Estimated by a model fitted to DFT

Crystal; Method; Remark; Ideal work of separation (W_sep) [J m-2]
P6_3/mmc Co(0001) covered by C2/m Ni3Sn4(20-1); ML-predicted r²SCAN+rVV10; -; 3.01
R-3m KDyS2(0001) covered by P4_2/mnm RuO2(101); ML-predicted r²SCAN+rVV10; this method failed a lab check: work of separation; 0.41
Pm-3m ScRh3(100) on Fm-3m SnTe(100); ML-predicted r²SCAN+rVV10; this method failed a lab check: work of separation; 2.95
Pnma PtGe(001) on Fm-3m NaBr(100); ML-predicted r²SCAN+rVV10; this method failed a lab check: work of separation; 0.29